Estimates for ideal, clean interfaces

formula & functional & remark & result \\
\hline
F$\bar{4}$3m GaAs(100)/Ibam SiSe$_{2}$(110) junction & surrogate r²SCAN+rVV10 & - & work of interfacial separation 0.34 J/m2 \\
P$\bar{6}$m2 WC(10$\bar{1}$0)/I4/mmm WSi$_{2}$(101) junction & surrogate r²SCAN+rVV10 & - & work of interfacial separation 3.91 J/m2 \\
P4$_{2}$/mnm TaO$_{2}$(110)/I4/mcm Nb$_{5}$Si$_{3}$(110) junction & surrogate r²SCAN+rVV10 & - & work of interfacial separation 2.37 J/m2 \\
Fm-3m YB12(110) on Pnma Ni2Ge(001) & surrogate r²SCAN+rVV10 & - & work of interfacial separation 4.37 J/m2 \\
I4/mmm TaNi2(110) on I4/m Ga2Te5(100) & surrogate r²SCAN+rVV10 & this method failed a lab check: work of separation & work of interfacial separation 2.05 J/m2 \\
Pbcn Mo$_{2}$C(101)/C2/m Ni$_{3}$Sn$_{4}$(20$\bar{1}$) junction & surrogate r²SCAN+rVV10 & - & work of interfacial separation 2.94 J/m2 \\
Pm-3n Mo3Ge(100) on P63/mmc Co(10-10) & surrogate r²SCAN+rVV10 & - & work of interfacial separation 4.1 J/m2 \\
F$\bar{4}$3m ZnSe(110)/Pbca PdS$_{2}$(001) junction & surrogate r²SCAN+rVV10 & - & work of interfacial separation 0.26 J/m2 \\
I4/mcm SrS$_{2}$(001)/Pnnm OsP$_{2}$(101) junction & surrogate r²SCAN+rVV10 & - & work of interfacial separation 2.26 J/m2 \\
R32 Ni$_{3}$S$_{2}$(10$\bar{1}$1)/P6$_{3}$/mmc Tm(10$\bar{1}$0) junction & surrogate r²SCAN+rVV10 & - & work of interfacial separation 3.42 J/m2 \\
Fm$\bar{3}$m Ca(111)/P4/mmm MnPt(001) junction & surrogate r²SCAN+rVV10 & - & work of interfacial separation 2.82 J/m2 \\
Ir(111) on a MgF$_{2}$(101) substrate & surrogate r²SCAN+rVV10 & this method failed a lab check: a work of adhesion's change between two substrates & work of separation (WoS) 0.6 J/m2 \\
Pm$\bar{3}$m HfRu(100)/P4$_{2}$/mnm SnO$_{2}$(110) junction & surrogate r²SCAN+rVV10 & this method failed a lab check: work of separation & work of interfacial separation 4.59 J/m2 \\
I4$_{1}$/amd ThSiO$_{4}$(110)/I4/mmm CaO$_{2}$(001) junction & surrogate r²SCAN+rVV10 & - & work of interfacial separation 1.13 J/m2 \\
P$\bar{3}$m1 TiSe$_{2}$(0001)/Cmcm InPO$_{4}$(112) junction & surrogate r²SCAN+rVV10 & this method failed a lab check: work of separation & work of interfacial separation 0.24 J/m2 \\
I4$_{1}$md TaAs(001)/P3$_{1}$21 GeO$_{2}$(10$\bar{1}$1) junction & surrogate r²SCAN+rVV10 & this method failed a lab check: work of separation & work of interfacial separation 3.46 J/m2 \\